Surrogate-model predictions

- Li$_{5}$NaF$_{6}$ in C2/m, no. 12: ML-r2SCAN shifted to the HSE06 gap refractive index along the c axis at 589 nm 1.4
- C$_{6}$H$_{4}$TiErAsO$_{6}$ in P2$_{1}$2$_{1}$2$_{1}$, no. 19: ML-r2SCAN+rVV10 shifted to the HSE06 gap refractive index along the c axis at 589 nm 2.0
- Ga$_{4}$La$_{2}$O$_{9}$ in Pbam, no. 55: ML-r2SCAN shifted to the HSE06 gap refractive index along the c axis at 589 nm 1.9
- ZnMnSe$_{2}$S$_{8}$ in I-4m2, no. 119: ML-r2SCAN+U shifted to the HSE06 gap refractive index along the c axis at 589 nm 3.0
- Al$_{2}$MgTe$_{4}$ in I-4, no. 82: ML-r2SCAN+rVV10 shifted to the HSE06 gap refractive index along the c axis at 589 nm 2.7
- Ta$_{3}$Ba$_{2}$BF$_{22}$ in P4/mmm, no. 123: ML-r2SCAN shifted to the HSE06 gap refractive index along the c axis at 589 nm 1.5
- BeCa$_{2}$SbP in Cmc2$_{1}$, no. 36: ML-r2SCAN+rVV10 shifted to the HSE06 gap refractive index along the c axis at 589 nm 3.5
- WRb$_{2}$Se$_{3}$S$_{5}$ in P2$_{1}$, no. 4: ML-r2SCAN+rVV10 shifted to the HSE06 gap refractive index along the c axis at 589 nm 2.9
- CaSrPo$_{2}$ in P-4m2, no. 115: ML-r2SCAN shifted to the HSE06 gap+SOC refractive index along the c axis at 589 nm 2.9
- Au$_{4}$Tm$_{16}$Li$_{3}$NaO$_{32}$ in Cmmm, no. 65: ML-r2SCAN shifted to the HSE06 gap refractive index along the c axis at 589 nm 2.0
- Nd$_{2}$DyO$_{4}$Br in R-3m, no. 166: ML-r2SCAN shifted to the HSE06 gap refractive index along the c axis at 589 nm 2.0
- Pa$_{2}$Ba$_{4}$RbKS$_{10}$ in P3m1, no. 156: ML-r2SCAN+rVV10 shifted to the HSE06 gap refractive index along the c axis at 589 nm 2.3
- BaNa$_{2}$H$_{4}$ in I4$_{1}$/acd, no. 142: ML-r2SCAN shifted to the HSE06 gap refractive index along the c axis at 589 nm 1.9
- Bi$_{2}$Sr$_{2}$Ba$_{8}$Sb$_{4}$O$_{23}$ in P-3m1, no. 164: ML-r2SCAN shifted to the HSE06 gap refractive index along the c axis at 589 nm 2.1
- MgPdSO6 in P-31c: ML-r2SCAN shifted to the HSE06 gap refractive index along the c axis at 589 nm 2.1
- V$_{2}$Ba$_{3}$Ge$_{3}$Te$_{4}$ in P6$_{3}$, no. 173: ML-r2SCAN+rVV10 shifted to the HSE06 gap refractive index along the c axis at 589 nm 3.5
- AgScZrS4 in Imma: ML-r2SCAN+rVV10 shifted to the HSE06 gap refractive index along the c axis at 589 nm 3.2
- Al$_{2}$Mg$_{3}$Se$_{6}$ in R3, no. 146: ML-r2SCAN shifted to the HSE06 gap refractive index along the c axis at 589 nm 2.3
- MgCs$_{2}$Te$_{2}$ in Pnma, no. 62: ML-r2SCAN+rVV10 shifted to the HSE06 gap refractive index along the c axis at 589 nm 2.2
- Pb$_{5}$UNa$_{2}$Ba$_{2}$Cl$_{8}$F$_{12}$ in P-1, no. 2: ML-r2SCAN+U shifted to the HSE06 gap refractive index along the c axis at 589 nm 1.8
- C5H8LiNO4 in P212121: ML-r2SCAN+rVV10 shifted to the HSE06 gap refractive index along the c axis at 589 nm 1.6
- gallium niobate in I-4m2, no. 119: ML-r2SCAN+U shifted to the HSE06 gap refractive index along the c axis at 589 nm 2.1
- CInAs$_{2}$O$_{8}$ in I-4, no. 82: ML-r2SCAN shifted to the HSE06 gap refractive index along the c axis at 589 nm 1.9
- VAg$_{2}$CsCl$_{6}$ in R-3, no. 148: ML-r2SCAN+U+rVV10 shifted to the HSE06 gap refractive index along the c axis at 589 nm 1.8
- TiCa$_{3}$O$_{5}$ in P1, no. 1: ML-r2SCAN shifted to the HSE06 gap refractive index along the c axis at 589 nm 2.0
- LuRbCs$_{2}$As$_{2}$ in Ibam, no. 72: ML-r2SCAN+rVV10 shifted to the HSE06 gap refractive index along the c axis at 589 nm 2.9
- Sn2S5 in Cmcm: ML-r2SCAN+U+rVV10 shifted to the HSE06 gap refractive index along the c axis at 589 nm 3.1
- Au$_{4}$Rb$_{3}$Al in R-3m, no. 166: ML-r2SCAN shifted to the HSE06 gap+SOC refractive index along the c axis at 589 nm 3.4
- Sc2BeB4Te4S6 in Pnma: ML-r2SCAN shifted to the HSE06 gap refractive index along the c axis at 589 nm 2.9
- Ga$_{3}$Y$_{3}$Li$_{6}$S$_{13}$ in Pmn2$_{1}$, no. 31: ML-r2SCAN shifted to the HSE06 gap+SOC refractive index along the c axis at 589 nm 2.4
- HfCu$_{4}$O$_{4}$ in I-42m, no. 121: ML-r2SCAN+rVV10 shifted to the HSE06 gap refractive index along the c axis at 589 nm 2.5
- Ag$_{3}$Sm$_{2}$KTe$_{5}$ in Cmcm, no. 63: ML-r2SCAN+rVV10 shifted to the HSE06 gap refractive index along the c axis at 589 nm 3.8